Surrogate-model predictions

With surrogate DFT-HSE06, we obtain for the N–C complex (N_O–C_Sc) in cubic Sc2O3 a pair binding energy (isolated defects minus complex) for Fermi level at the conduction band minimum of -0.09 eV.

With ML-predicted DFT-HSE06, we obtain for the Fe–Mg complex (Fe_i–Mg_Si) in alpha-quartz SiO2 a pair binding energy (isolated defects minus complex) for (Mg_Si-Fe_i)[0] formed from Mg_Si[−1] + Fe_i[+1] of 3.16 eV.